All results below come from a machine-learned surrogate that estimates what the named method would give; none is a calculation or measurement. Some random noise has been added.

Evaluating the segregation energy (best interface site versus semiconductor bulk, negative values favour pile-up) for an extra Zr atom between lattice sites where Mo meets Si(001) (remark: an idealized interface) with ML-estimated r2SCAN gives -2.46 eV.
For the binding energy Eb (positive = bound) for neutral pair from neutral constituents for a nearest-neighbor Ta_i–Hf_i pair in A-lanthana, the ML-estimated HSE06 value is about 0.8 eV.
If you need the binding energy Eb (neutral defects, energy released on pairing) for the (La_{Zr}–Sc_{i}) defect complex in ZrHfO4 (Pc, compositionally ordered alloy), ML-estimated HSE06 gives 5.0 eV.
Next is As on the Cd site paired with the Li interstitial (As_Cd–Liᵢ) in zinc-blende CdTe, where ML-estimated HSE06 puts the pair binding energy (positive = bound) for neutral defects at about 0.48 eV.
We report the ML-estimated r2SCAN segregation energy (final minus initial energy as the dopant leaves the semiconductor interior for the best interface site) for the Bi_Si substitutional defect at an interface site in the a-Dy2O3/SiGe(001) stack (remark: an idealized interface; a learned potential made the glass) as -0.40 eV.
ML-estimated HSE06 binding energy Eb (energy cost of separating the pair) for neutral defects for the iron–lithium complex (Fe_i–Li_Si) in diamond cubic Si: 2.4 eV.
The ML-estimated HSE06 value of the binding energy (positive if they attract) (between neutral defects) for $\mathrm{Sb_{Si}}$-$\mathrm{Bi_{Si}}$ in elemental silicon is 0.19 eV.
Turning to an extra Co atom between lattice sites sitting between the Re film and the Si(001) surface (remark: an idealized interface), the ML-estimated r2SCAN best-site segregation energy (interface minus semiconductor interior) amounts to -2.5 eV.
For a Ge–Na defect pair (Ge_Si–Na_Si) in Si, the pair binding energy (neutral defects, > 0 is attractive) expected from ML-estimated HSE06 is about 0.3 eV.
We consider the Cu(001)-on-V2O5(001) (shcherbinaite type) interface carrying S at 0.80 monolayer coverage (remark: this method failed a lab check: a work of adhesion's change between two substrates), for which the ML-estimated r2SCAN+rVV10 relaxed film-substrate work of separation is 0.33 J m-2.
Modelling Sb on Ge's site next to interstitial Ru in zinc-blende SiGe (F-43m, an ordered alloy) with ML-estimated HSE06, one finds that the binding energy Eb (positive if bound) for neutral pair from neutral constituents is about 0.29 eV.
Turning to the CuAu(101)/YB6(111) (calcium hexaboride type) interface after the addition of 1.2e15 Cr atoms per square centimetre (remark: this method has passed no lab check, and failed one on pairs that react), the ML-estimated r2SCAN+rVV10 work of separation (relaxed separated slabs minus the joined interface, per unit area, with the impurity on its preferred side) amounts to about 3.3 J m-2.
